Estimates, from a fitted model

Columns: ML-estimated thermal conductivity k [W/(m K)]; ML-estimated bulk modulus [gigapascals]; ML-estimated volume per atom V₀ [Å³]
Gd₃YO₆ = 4.9 137 15.5
YbIn2 = 10 52 26
Al₀.₄₉B₀.₅₁N = 47 256 8.3
ScI3 = 1.2 13.9 38
YbCoBi = 2.3 77 22
Co₁₂Ni₂P₇ = 3.3 208 11.1
Cs₀.₉₅Rb₀.₀₅Cl = 0.75 18.0 36
Ba₂SrFeNb₂O₉ = 1.5 138 13.6
Cs₃Bi₂Cl₃F₆ = 0.43 20.4 25
ZnCd₂Sn₃As₆ = 3.5 59 27
KSbSe = 2.2 19.7 34
CuBiBr₂S [Cmcm] = 0.72 34.2 25
La0.77Ga0.23N = 2.7 116 16.7
Hf₃Pt₃Sb₄ = 2.4 140 20
KGaSn₂O₆ = 5.7 118 13.6
BaNd₂Mg₀.₆Cu₀.₄O₅ = 2.0 125 14.3
CoSb4Si4 = 4.1 76 22
MnGa₃SbCSe₆ = 1.2 37.6 25
Sr4SeS3 = 5.9 53 28
Er₂Sm₂Sc₂Ge₆O₂₁ = 2.8 146 13.1
HfP2S7 = 2.1 15.6 25
BeAl₁.₉₆Cr₀.₀₄O₄ = 25 239 8.2
HgBi₂I₈ = 0.32 13.4 42
NbMnP₂ [Pnma] = 15 150 14.4